VTaLa$_{2}$N$_{5}$ in P2$_{1}$, #4 | ML-r²SCAN | states at Fermi level 0.127 per eV per atom
InK$_{4}$O in Cmcm, #63 | ML-vdW-DF3-opt2 | states at Fermi level 0.488 per eV per atom
Au$_{4}$GaIr in I4$_{1}$/amd, #141 | ML-r²SCAN | states at Fermi level 0.346 per eV per atom
Mn$_{4}$Sc$_{5}$ in I4/mmm, #139 | ML-GGA-PBEsol | states at Fermi level 1.16 per eV per atom